Output of a DFT surrogate for real and hypothetical materials (not first-principles results).

Os3Sr gate electrode on a-Al2O3; ML-r2SCAN (remark: a learned potential made the glass); unrelaxed work of separation 1.76 J/m²